However they are worded, all statements below give machine-learned estimates of the named method's results, not calculations or measurements. Some random noise has been added.

The ML-r2SCAN result for the interface segregation energy of substitutional B at the boundary between SiGe(110) and a film of Cr (bcc) (remark: an idealized interface) is -0.8 eV.
Entry for the Rh(111)-on-PtSi(011) (MnP structure) interface carrying 3.9 S atoms per square nanometre (remark: this method has passed no lab check, and failed one on pairs that react): ML-r2SCAN+rVV10 work of separation after relaxation = 2.0 J/m².
At the ML-r2SCAN+rVV10 level, the relaxed film-substrate work of separation for the TiAl(101)/HfO2(-111) (baddeleyite structure) interface after the addition of 3.1e14 C atoms per square centimetre (remark: this method failed a lab check: a work of adhesion's change between two substrates) is 1.67 J/m².
Using ML-HSE06, we find that the defect binding energy (pair and separate parts all uncharged, positive means bound) for a pair of adjacent defects in rutile SnO2 comprising an interstitial Ta atom and the Te-on-O substitution is about 0.4 eV.
For reference, the ML-HSE06 defect binding energy (pair and separate parts all uncharged, positive means bound) for interstitial Pd adjacent to interstitial B in Ge is about 1.5 eV.
Result for the 1NN complex of a single Al interstitial with the Bi-on-O substitution in hexagonal La2O3, ML-HSE06 level, pair stabilization energy (energy saved by combining two neutral defects into a neutral complex): 3.16 eV.
The ML-HSE06 defect-pair binding energy for substitutional Sc on the Al site directly beside an extra Sc atom between lattice sites in α-Al2O3 (remark: all defects neutral) is 1.2 eV.
ML-r2SCAN puts the impurity-modified work of separation for the Co(0001)/molybdenum disilicide-type WSi2(001) boundary decorated with 8.1 atoms of Si per square nanometre (remark: not checked against measurements) at 2.83 J/m2.
Here the neutral complex binding energy for interstitial Zr directly beside Zr at a site normally held by Hf in hafnon, HfSiO4 is given by ML-HSE06 as 1.53 eV.
In the case of one vanadium atom in an interstitial position directly beside a vacant Si site in SiGe, the pairing energy (isolated neutral defects minus neutral pair, positive if bound) from ML-HSE06 is about 2.8 eV.
In ML-HSE06, the defect binding energy (pair and separate parts all uncharged, positive means bound) associated with C substituting for As and Mg occupying one Ga site side by side in zinc-blende GaAs is about 0.8 eV.
Result for H substituting for Si and Co occupying one Si site in adjacent positions in the silicon lattice, ML-HSE06 level, binding energy (neutral pair relative to its separate neutral parts, positive if bound): about 1.70 eV.
